Estimated by a model fitted to DFT

surrogate HSE06 predicts that a nearest-neighbor pair of an extra, interstitial Co atom and Fe at an Al site in wurtzite AlN (P63mc) has a binding energy with the Fermi level at the valence band's top of -0.23 eV. surrogate HSE06 gives the nearest-neighbour pair of substitutional C on the O site and a single Si vacancy in α-quartz SiO2 a binding energy (positive if they attract) (C_O(-1) + v_Si(-2) → C_O–v_Si(-3)) of 3.58 eV.